Within ML-hybrid DFT (HSE06), triclinic ZnIn$_2$TeSe$_3$ (P1) is found to have a high-frequency relative permittivity of 7.04. Within ML-r²SCAN+U+rVV10, MnPt3O6 (Cmmm) is found to have a bulk elastic modulus of 222 GPa. Within ML-r²SCAN+rVV10, a film of Mn5Si3-type Y$_5$Si$_3$(0001) on 3C-Ag(111) (remark: this method failed a lab check) is found to have an ideal work of separation (W$_{sep}$) of 2.10 J m-2. The (114) surface of tetragonal PuIr$_2$Si$_2$ (I4/mmm) was studied in ML-RPBE, where its energy of carbon adsorption with the revised Perdew–Burke–Ernzerhof (RPBE) functional equals 2.32 eV. rhombohedral Sc$_4$Tl$_7$InSb$_4$Se$_{16}$ (R$\bar{3}$m) was studied in ML-r²SCAN+rVV10, where its effective mass of holes equals 0.40 mₑ. Within ML-r²SCAN with HSE06's shift, melt-quenched amorphous tungsten-tellurium-selenium (34 at.% W, 18 at.% Te and 48 at.% Se) (remark: a learned potential made the glass; this method failed a lab check) is found to have a predicted optical gap E$_{opt}$ from Tauc extrapolation of 1.67 eV. Within ML-DFT (r2SCAN), hexagonal Ca$_2$Ag$_7$Al$_{12}$ (P$\bar{6}$) is found to have a plasma frequency of 3.94 eV. Within ML-HSE06 + SOC, the CdSe/In$_x$Al$_{1-x}$As (x = 0.3125) heterojunction, (001) orientation, at the in-plane lattice constant of Cd$_{0.3125}$Mg$_{0.6875}$Se$_{0.5}$Te$_{0.5}$ (remark: this method failed a lab check) is found to have a valence band discontinuity ΔE$_v$ (positive if higher in CdSe) of -0.71 eV. monoclinic FeTiO$_3$F (Cc) was studied in ML-r²SCAN+U, where its formation enthalpy equals -2.71 eV per atom. tetragonal Sr$_2$Mg$_3$In$_2$Sn$_5$N$_{12}$ (I$\bar{4}$) was studied in ML-DFT (r2SCAN) (remark: without LO-TO splitting), where its ω$_{max}$(Γ) equals 698 cm⁻¹. Within ML-DFT (PBEsol), the (110) surface of Ba2AgBiO6 (Fm-3m) is found to have a surface energy γ of 0.82 J m-2. Sr3Zn3Sb2Rh (P4/mmm) was studied in ML-r²SCAN+rVV10, where its G equals 29.7 GPa. Within ML-DFT (r2SCAN), monoclinic Y$_2$RuO$_7$ (C2/m) (at 300 K) is found to have a lattice thermal conductivity without isotope scattering of 3.4 W m⁻¹ K⁻¹. Within ML-DFT (r2SCAN), V3WPd4 (Pmmm) is found to have a plasma frequency of 3.48 eV. Within ML-DFT (r2SCAN), a dilute Co solute in Mo is found to have an E$_{sol}$ relative to the pure solute element of 0.89 eV. Co on Ba's site in Ba3Ho2O6 (I4/mmm) (in the growth that favours it most) was studied in ML-r²SCAN with HSE06 band edges (remark: further charges may be stable), where its energy of defect formation with the Fermi level at the gap centre equals 1.66 eV.